Surrogate-model predictions

Compound	Case	Method	Complex binding energy for $\mathrm{In_{Hf}}^{-1}$ + $\mathrm{Mo_{Hf}}^{0}$ -> ($\mathrm{In_{Hf}}$-$\mathrm{Mo_{Hf}}$)$^{-1}$ (energy released on pairing) [eV]
monoclinic HfO$_2$	indium–molybdenum defect pair ($\mathrm{In_{Hf}}$–$\mathrm{Mo_{Hf}}$)	estimated hybrid DFT (HSE06)	0.05